Estimates for ideal, clean interfaces

## Ag(001) in contact with Ti-terminated Ti2SnC(0001)
ML-predicted r2SCAN+rVV10 results
remark: this method has passed no lab check, and failed one on pairs that react
W_sep: 3.38 J/m²

## Pm-3m Ba3SnO(100) on Fd-3m Ti2C(100)
ML-predicted r2SCAN+rVV10 results
W_sep: 1.49 J/m²

## P-62m TaN(11-20) on top of Im-3m Mo(100)
ML-predicted r2SCAN+rVV10 results
W_sep: 3.93 J/m²

## Pa-3 PdSb2(100) on top of R-3m As(0001)
ML-predicted r2SCAN+rVV10 results
W_sep: 0.44 J/m²